Output of a DFT surrogate for possibly hypothetical materials (not calculations).

When Ag2Ca5La12Mg5 (P2/c, no. 13) is calculated with ML-r2SCAN meta-GGA, the bulk modulus is 27.4 GPa. When Ba2LuSi4 (I4/mmm, no. 139) is calculated with ML-DFT (PBEsol), the phonon-limited resistivity at 300 K is 57 μΩ cm. When Ca4Nb6O19 (I23) is calculated with ML-r2SCAN meta-GGA, the static permittivity is 46.7. We ran ML-r2SCAN meta-GGA on the (1 0 1) facet of Gd4Mg3P6Si3Y3 (Cmcm, no. 63) and found that its work function is 3.58 eV. When 1L h-BN on a Pd (100) electrode is calculated with ML-r²SCAN+rVV10, the unrelaxed work of separation is 0.62 J/m². When Li3LuAt6 (P312) is calculated with ML-r²SCAN+rVV10, the mean electron mass is 1.10 m_e. We ran ML-r²SCAN+U on Co2GeO12PdSr4 (I4/mmm, no. 139) and found that its shear modulus is 85 GPa. When Si0.39Y0.39Ta0.22O1.694N0.147 glass is calculated with an ML model of a learned potential, the density is 4.90 g/cm³. When O5Te2Y5 (P4mm, no. 99) is calculated with ML-r²SCAN+rVV10, the shear modulus is 46.0 GPa. When Al0.8125Ga0.1875N/In0.1875Al0.8125N on ZnO(0001) is calculated with ML-HSE06 + SOC (remark: this method failed a lab check), the electron barrier from the first layer into the second is -0.60 eV. We ran ML-r²SCAN+rVV10 on Ca2InO6Sb (Pn-3, no. 201) and found that its energy of formation is -2.49 eV/atom. When P63mc MoN(10-10) on C2/c Bi2Se3O10(110) is calculated with ML-r²SCAN+rVV10 with HSE06 band edges (remark: this method failed a lab check), the electron barrier is 1.22 eV. We ran ML-r2SCAN meta-GGA on the (01-18) facet of AgBaP (R-3m, no. 166) and found that its ionization energy is 3.08 eV. We ran ML-r2SCAN meta-GGA on Ga4Pd3PtSr2 (P-1, no. 2) and found that its plasma frequency is 4.11 eV. When Cl5NaSr2 (Pnnm, no. 58) is calculated with ML-r²SCAN+rVV10, the energy of formation is -2.68 eV/atom. We ran ML-r²SCAN+rVV10 with HSE06 band edges on a LaRh (010) contact to PrOI (001) (remark: this method failed a lab check; 4f levels left out) and found that its electron barrier is 0.49 eV.